Machine-learning estimates, not calculations

ML-estimated r2SCAN+rVV10 predicts that CdGeAs<sub>2</sub>(110) on a PrOI(001) substrate has a work of separation W<sub>sep</sub> of 0.2 J/m^2.
ML-estimated r2SCAN+rVV10 predicts that Pm-3n V3Si(100) on Fm-3m Pd(111) has a work of separation W<sub>sep</sub> of 4.87 J/m^2.
ML-estimated r2SCAN+rVV10 gives ZrSi<sub>2</sub>(021) on a cubic La(110) substrate a work of separation W<sub>sep</sub> of 2.72 J/m^2.
ML-estimated r2SCAN+rVV10 predicts that FeRh(110) on a ZrSe<sub>3</sub>(001) substrate (remark: this method failed a lab check: work of separation) has a work of separation W<sub>sep</sub> of 1.89 J/m^2.
ML-estimated r2SCAN+rVV10 gives Ta<sub>2</sub>N(0001) on a SnSe(100) [Pnma] substrate (remark: this method failed a lab check: work of separation) a work of separation W<sub>sep</sub> of 2.48 J/m^2.
ML-estimated r2SCAN+rVV10 predicts that tetragonal BaTiO<sub>3</sub>(110) on a BaMg<sub>2</sub>As<sub>2</sub>(0001) substrate has a work of separation W<sub>sep</sub> of 0.97 J/m^2.
ML-estimated r2SCAN+rVV10 predicts that I4/mmm Bi2O2Te(103) on F-43m TiPtGe(110) has a work of separation W<sub>sep</sub> of 2.14 J/m^2.
ML-estimated r2SCAN+rVV10 predicts that Sc<sub>2</sub>C(01-11) on a TiGa<sub>3</sub>(112) substrate has a work of separation W<sub>sep</sub> of 2.25 J/m^2.
ML-estimated r2SCAN+rVV10 gives NdMg<sub>2</sub>(100) on a Cu(111) substrate a work of separation W<sub>sep</sub> of 2.3 J/m^2.
ML-estimated r2SCAN+rVV10 predicts that BaMoO<sub>3</sub>(111) on an YPd<sub>3</sub>(111) substrate has a work of separation W<sub>sep</sub> of 3.29 J/m^2.
ML-estimated r2SCAN+rVV10 gives NbC(100) on a NaF(100) substrate (remark: this method failed a lab check: work of separation) a work of separation W<sub>sep</sub> of 1.03 J/m^2.
ML-estimated r2SCAN+rVV10 gives Cs<sub>2</sub>GeF<sub>6</sub>(110) on a PbSe(110) substrate a work of separation W<sub>sep</sub> of 0.34 J/m^2.
ML-estimated r2SCAN+rVV10 gives NiAl(110) on ZrN(001) (rock salt structure) (remark: this method has passed no lab check, and failed one on pairs that react) a work of separation W<sub>sep</sub> of 2.36 J/m^2.
ML-estimated r2SCAN+rVV10 predicts that PtGe<sub>2</sub>(101) on a TiO<sub>2</sub>(110) [P4<sub>2</sub>/mnm] substrate (remark: this method failed a lab check: work of separation) has a work of separation W<sub>sep</sub> of 0.81 J/m^2.
ML-estimated r2SCAN+rVV10 predicts that Pt<sub>3</sub>Sn(111) on a ZrSi<sub>2</sub>(001) substrate (remark: this method has passed no lab check, and failed one on pairs that react) has a work of separation W<sub>sep</sub> of 3.35 J/m^2.
ML-estimated r2SCAN+rVV10 gives P63/mmc Nb2AlC(0001) on P-31c Ti3O(10-10) a work of separation W<sub>sep</sub> of 4.09 J/m^2.
ML-estimated r2SCAN+rVV10 predicts that CoSn(20-21) on a Pd<sub>2</sub>Ge(10-10) substrate has a work of separation W<sub>sep</sub> of 2.61 J/m^2.
ML-estimated r2SCAN+rVV10 gives Mg(10-10) on an AlP(110) substrate (remark: this method failed a lab check: work of separation) a work of separation W<sub>sep</sub> of 1.34 J/m^2.
ML-estimated r2SCAN+rVV10 predicts that FeNi(001) on an AuSn(10-11) substrate has a work of separation W<sub>sep</sub> of 2.56 J/m^2.
ML-estimated r2SCAN+rVV10 gives AlN(0001)A on a MgI<sub>2</sub>(0001) substrate a work of separation W<sub>sep</sub> of 0.27 J/m^2.
ML-estimated r2SCAN+rVV10 gives Ag<sub>2</sub>SO<sub>4</sub>(111) on a HfSiO<sub>4</sub>(110) substrate a work of separation W<sub>sep</sub> of 0.88 J/m^2.
ML-estimated r2SCAN+rVV10 predicts that TiN(001) on a β-gallia-type Al<sub>2</sub>O<sub>3</sub>(100) substrate (remark: this method failed a lab check: a work of adhesion's change between two substrates) has a work of separation W<sub>sep</sub> of 0.61 J/m^2.
ML-estimated r2SCAN+rVV10 gives Fd-3m TiW(111) [bcc (111)] on P4/mmm TaRu(101) a work of separation W<sub>sep</sub> of 4.35 J/m^2.
ML-estimated r2SCAN+rVV10 predicts that Ni(111) on a RuSi(110) substrate (remark: this method has passed no lab check, and failed one on pairs that react) has a work of separation W<sub>sep</sub> of 3.99 J/m^2.
ML-estimated r2SCAN+rVV10 predicts that NbTe<sub>2</sub>(20-1) on a Sr<sub>3</sub>SiO(100) substrate (remark: this method failed a lab check: work of separation) has a work of separation W<sub>sep</sub> of 1.03 J/m^2.
ML-estimated r2SCAN+rVV10 gives Hf(0001) on a SrTiO<sub>3</sub>(100) substrate (remark: this method failed a lab check: work of separation) a work of separation W<sub>sep</sub> of 2.97 J/m^2.
ML-estimated r2SCAN+rVV10 gives LiPb(11-20) on a SnNb<sub>2</sub>O<sub>6</sub>(001) substrate (remark: this method failed a lab check: work of separation) a work of separation W<sub>sep</sub> of 1.01 J/m^2.
ML-estimated r2SCAN+rVV10 gives TiAl(101) on MoC(10−10) (tungsten carbide structure) (remark: this method has passed no lab check, and failed one on pairs that react) a work of separation W<sub>sep</sub> of 4.8 J/m^2.
ML-estimated r2SCAN+rVV10 predicts that IrGe<sub>4</sub>(10-10) on a CaS(100) substrate (remark: this method failed a lab check: work of separation) has a work of separation W<sub>sep</sub> of 0.69 J/m^2.
ML-estimated r2SCAN+rVV10 gives CaMg<sub>2</sub>Sb<sub>2</sub>(0001) on a Sr<sub>3</sub>Ti<sub>2</sub>O<sub>7</sub>(001) substrate a work of separation W<sub>sep</sub> of 1.2 J/m^2.
ML-estimated r2SCAN+rVV10 gives Pnma GeSe(001) on Pbca ZnSb(100) a work of separation W<sub>sep</sub> of 0.31 J/m^2.
ML-estimated r2SCAN+rVV10 predicts that Ce(001) on a CaF<sub>2</sub>(111) substrate (remark: this method failed a lab check: a work of adhesion's change between two substrates) has a work of separation W<sub>sep</sub> of 0.69 J/m^2.